# Surrogate-model predictions

ordered BeTe₀.₇₅Se₀.₂₅(1 0 2) surface (I-42m) by an ML model of the study of adsorption in HSE06 (starting from r2SCAN+rVV10's structures) → E_ads of CO (HSE06) -0.73 eV
amorphous Si70Al18B12 oxide by ML-r2SCAN+rVV10 (remark: a learned potential made the glass) → formation energy -2.93 eV/atom
Pb(111) on top of YF₃(001) by ML-r2SCAN+rVV10 (remark: this method failed a lab check) → interface separation energy 0.39 J m-2
Cs3Bi7O9Te3 (P63) by ML-DFT (r2SCAN) → electronic part of the relative permittivity at the r²SCAN level 5.03
intermetallic CaLaPtZn(0 1 0) surface (Amm2) by ML-r2SCAN+rVV10 → E_vac − EF 2.80 eV
amorphous Zr₀.₅₄Nb₀.₂₆Ta₀.₂Ox by ML-r2SCAN with HSE06's shift (remark: a learned potential made the glass; this method failed a lab check) → predicted optical band gap Eg from the Tauc plot 4.43 eV
calcium aluminum tantalum oxide CaAlTaO₅ (C2/c) by ML-DFT (r2SCAN) → conduction-band effective mass 1.37 m_0
Nb2Hg3Bi12Te9Se21 (C2/m) by ML-r2SCAN+rVV10 → hole eff. mass 1.56 m_0
amorphous Si44Sc28Ta28 oxide by ML-DFT (r2SCAN) (remark: a learned potential made the glass) → predicted bandgap with tail states 3.99 eV
crystalline Zr₃MoC₄/amorphous HfO₂ stack by ML-DFT (r2SCAN) (remark: a learned potential made the glass; this method failed a lab check) → effective gate work function φm,eff 4.15 eV
hexagonal NbN(10-11) on top of MgS(100) by ML-r2SCAN+rVV10 (remark: this method failed a lab check) → work of separation per unit area 1.75 J m-2
Mg2CdP2 (P3m1), (11-20) surface by ML-DFT (r2SCAN) → energy of adsorption of CH₃ (r²SCAN meta-GGA) 0.81 eV
intermetallic Sc₂PdAgGa₄ (Amm2) by ML-DFT (r2SCAN) → ħω_p 3.36 eV
interface of β-Al₀.₂₅In₀.₅Ga₁.₂₅O₃ with β-(In₀.₁₂₅Ga₀.₈₇₅)₂O₃, (010) orientation, at the in-plane lattice constant of β-Al₁.₅Ga₀.₅O₃ by an ML model of a dielectric-dependent hybrid + spin-orbit coupling (remark: this method failed a lab check) → barrier height for electrons going from β-Al₀.₂₅In₀.₅Ga₁.₂₅O₃ to β-In₀.₂₅Ga₁.₇₅O₃ 0.12 eV
sodium zinc indium fluoride NaZnInF₄ (I-43m) by ML-DFT (r2SCAN) → predicted band-gap energy 3.45 eV
Ba2PdH4 (P1) by ML-hybrid DFT (HSE06) → predicted band-gap energy 2.05 eV